Rough figures, taken from calculations and perturbed at random.

We consider N on O's site next to N on O's site in θ-Al2O3 (C2/m), for which the approximate r²SCAN (2+/0) thermodynamic transition level above the valence band edge is 0.5 eV.
Checked the approximate HSE (-/3-) thermodynamic transition level above the valence band edge for O on the N site in sinoite (disilicon dinitride oxide) (remark: some electrons of O_N(-3) may be the host's own) and got about 6.2 eV.
Turning to a Ge dopant on a Si site neighboring an interstitial H atom in beta-trisilicon tetranitride (P6_3/m), the approximate PBE0 (+/-) thermodynamic transition level above the valence band edge amounts to 3.47 eV.
The approximate PBE0 functional places the (+/0) thermodynamic transition level above the valence band edge for interstitial F next to interstitial F in bixbyite In2O3 (Ia-3) (remark: F_i–F_i(+1) can rearrange into a lower defect; F_i–F_i(0) can rearrange into a lower defect; F_i–F_i can rearrange into a lower defect) at 0.1 eV.
If approximate HSE is used for a Si dopant on a Ga site neighboring a vacancy on the Ga sublattice in zinc-blende gallium monoarsenide (F-43m), the resulting acceptor ionization energy (0/-) is 0.63 eV.
The approximate r²SCAN prediction for the acceptor ionization energy (0/-) of C on S's site next to a vacancy of S in 2H-WS2 (P63/mmc) is 0.7 eV.
The approximate PBE0 prediction for the (+/0) thermodynamic transition level above the valence band edge of a Li dopant on a Ga site neighboring an interstitial H atom in beta-gallium sesquioxide (C2/m) is 1.02 eV.
Evaluating the (+/-) thermodynamic transition level above the valence band edge for an interstitial H atom neighboring a native O interstitial in o-hafnium(IV) oxide (Pca2_1) with approximate PBE0 gives about 2.7 eV.
